Machine-learning estimates, not calculations

3C-SiC, interstitial Cr atoms in the +3 charge state / surrogate r2SCAN / hopping barrier for long-range diffusion: 3.2 eV